Estimates, from a fitted model

For each compound: ML-estimated highest phonon frequency [meV]; ML-estimated Debye temperature [K]
Sr₆CrCu₃SbO₁₂ 88.1 383
Tb₂Ru₂S₇ (Fd3̄m, no. 227) 49.4 341
Sr(HO)₂ 489 337
Tl₃V₅S₁₄ 62.2 207
LiCaO₂ 83.6 587
Ta₂Al₂C₄N₁₁ 266 402
Cs9La2Tb3Cl24 33.8 162
IrGeO₄ 103 504
YbMoBrO₄ 112 269
ClH₄BrO₄ 380 208
Ba2Ti2NiO7 101 411
K₂NiBr₆ 33.1 144
CsHf₀.₄W₁.₆O₆ 123 277
Sc₀.₇₅In₀.₂₅F₃ 75.2 421
ZrAg₂S₃ 42.8 199
LiCaGa3N4 95.9 547
Ni₃Ge₂Se₂ 34.6 282
GdH₂.₈₂F₀.₁₈ 198 398
DyTl₃SeS₂ 32.9 146
Na2La3SnO9 80.5 382
Ba₃TbFeO₆ 76.2 341
BaAuAsF₁₀ (Pnma, no. 62) 91.6 175
Gd₀.₉₂Ag₀.₀₈AsO₄ 110 392
Li₄Ca₄Zr₂SiN₈ 109 577
EuNi₂I₆ 26.0 116
Hg₃P₂ 41.7 138
Ce₂Cr₆Sn₃O₁₆ 87.4 490
Rb₂LaCl₅ (Pnma, no. 62) 28.1 192
Co₀.₁₄Cu₀.₈₆Fe₂O₄ 84.1 493
YbGe₂S 32.4 278
SrMgC2O6 183 492
VH₆SN₃ 382 336